Estimates, from a fitted model

For each compound: ML-estimated room-temperature resistivity [μΩ cm]; ML-estimated incompressibility [GPa]
Ni2KF2 43.9 53
InAu2 17.7 103
InZr2Hf18C16 42.2 199
ScAs2Rh2 82 149
Ce7Sn2Pt4 206 77
Al4DyCeGe2 53 82
AgTi2S4 402 86
Sn2CuAl4Nd 39.0 74
C0.12Au1.88Pb0.951 53 88
PtCo3 11.1 209
BaNi2Ge1.97C0.03 76 59
O2Ta3 100 290
IrRe6 20.9 373
Fe6ScSi6 118 183
Sc0.02Hf0.98Ge2 97 123
HoNiCo3 48.9 132
AuPt 6.0 227
Nb0.96Ta0.04 18.9 173
Ni2As3 41.5 124
Pb3InDy5 104 61
SiTaP 78 190
Ni2CuS2 72 109
Au2PdIn2Zr4 108 129
Fe3SmGe (P4mm) 180 106